YLu7Gd8O24 in No. 2 was studied in ML-HSE06, where its estimated band gap E_g equals 5.93 eV.
The (101) surface of Cu2Ga2TeS3 in C2 (from the bulk band edges) was studied in ML-HSE06, where its ionization energy equals 5.77 eV.